Compound & Space group & System & Method & Remark & Result \\
\hline
Sr4Hf2Sc2CdSeO11 & No. 82 & - & ML-HSE & - & optical permittivity ε_opt 4.2 \\
In-doped Cu at 850 K & - & - & ML-r²SCAN & - & free energy change per solute atom on segregation from the bulk to grain boundaries -0.5 eV \\
As4Se2S3 & No. 15 & calculated at 300 K & ML-r2SCAN+rVV10 & - & isotope-pure lattice thermal conductivity (LTC) 1.3 W/m-K \\
single-layer MoSe2 with an amorphous Nb2O5 overlayer & - & - & ML-r2SCAN with hybrid band edges & a learned potential made the glass; this method failed a lab check & conduction band offset ΔEc (positive if lower in the semiconductor) -0.1 eV \\
monolayer MoSi2N4 on Co(10-10) & - & - & ML-r2SCAN+rVV10 & - & unrelaxed W_sep 0.6 J m⁻² \\
Ni3Rh2GeO8 & No. 12 & - & ML-HSE & - & estimated band gap Eg 3.0 eV \\
Cu5HgV2O12 & Pnn2 & at 300 K & ML-r²SCAN & - & isotope-pure lattice thermal conductivity (LTC) 1.6 W/m-K \\
LaMg2Zr4In2Pd4 & No. 31 & - & ML-r²SCAN & - & G 37 GPa \\
amorphous SiO2/HfO2 with an oxide layer of 50% Nb and 50% Hg & - & - & ML-r²SCAN & a learned potential made the glass; this method failed a lab check; the HfO2 is largely crystalline & Vt shift -0.59 V \\
Ca3Au2In & No. 123 & - & ML-r²SCAN & - & estimated band gap Eg 0.0 eV \\
glassy Al–Ge–Y–O (22.1 at.% Al, 9.2 at.% Ge, 6.9 at.% Y and 61.8 at.% O) & - & - & ML-r²SCAN & a learned potential made the glass & form. energy -3.0 eV/atom \\
aluminum tantalate & No. 109 & H interstitial defect (H_i), Δμ at the growth limit of lowest defect ΔHf & ML-r2SCAN with HSE06 band edges & further charges may be stable & defect formation energy E^f for a mid-gap Fermi level 0.3 eV \\
glassy AsSbTeSe (atomic ratio As:Sb:Te:Se = 24:3:66:7) & - & - & ML-r2SCAN+D3 & a learned potential made the glass & form. energy 0.1 eV/atom \\
Ti(11-20) contact to single-layer MoTe2 & - & - & ML-r2SCAN+rVV10 & - & unrelaxed W_sep 2.4 J m⁻² \\
In2BiS & C2/c & - & ML-HSE & - & estimated band gap Eg 0.0 eV \\
Au(100) contact to single-layer arsenene & - & - & ML-r2SCAN+rVV10 & - & unrelaxed W_sep 1.0 J m⁻² \\